Q: What does ML-HSE06 + spin-orbit coupling give for the interface of GaN with Al0.8125In0.1875N, (0001) orientation, at the in-plane lattice constant of Cd0.125Zn0.875O (remark: this method failed a lab check)?
A: The VBO (first layer relative to the second layer) is 0.33 eV.

Task: estimate the ML-r2SCAN with HSE06's shift result for (Ta2O5)0.724(SiO2)0.155(TiO2)0.121 glass (remark: a learned potential made the glass; this method failed a lab check).
Answer: predicted Tauc gap 4.62 eV

Task: estimate the ML-HSE06 result for Pm on the Sn site in silver magnesium tin sulfide Ag2MgSnS4 [I-4, tetragonal] (remark: further charges may be stable; 4f levels left out).
Answer: (1+/0) level relative to the valence band maximum 0.18 eV

Q: What does ML-r2SCAN give for Cs3Ir6Ge5Si [Imm2, orthorhombic]?
A: The K_0 is 44.2 GPa.

Task: estimate the ML-r2SCAN result for the hafnium tin oxide HfSn2O6 [Pmma, orthorhombic].
Answer: direction-averaged phonon thermal conductivity of the isotopically pure crystal at 300 K from the Boltzmann transport equation with r2SCAN 25.7 W/(m K)

Task: estimate the ML-r2SCAN result for intermetallic Nb2Rh2Pd [C2/m, monoclinic].
Answer: rigidity modulus 73 GPa

Q: What does ML-HSE06 give for As on S's site in Li2HfS3 [C2/m] (remark: further charges may be stable)?
A: The (1+/0) level relative to the valence band maximum is 0.90 eV.

Task: estimate the ML-r2SCAN+rVV10 result for a film of cubic SrF2(110) on body-centered cubic Mo(100), lattice match 4 (remark: this method failed a lab check).
Answer: ideal work of separation (W_sep) 0.99 J/m2

Task: estimate the ML-r2SCAN result for Mg3Ti4Zn3Cu2 [Cmmm].
Answer: formation energy from the elements -0.12 eV/atom

Task: estimate the ML-r2SCAN result for intermetallic HfBe7Co10 [I4/mmm, tetragonal].
Answer: rigidity modulus 106 GPa

Q: What does ML-r2SCAN with HSE06 band edges give for a film of ScP on c-BN(110) (remark: this method failed a lab check)?
A: The n-type SBH is 3.02 eV.

Task: estimate the ML-r2SCAN+rVV10 result for monolayer SnO/NbS2.
Answer: unrelaxed work of separation W_sep 0.30 J/m2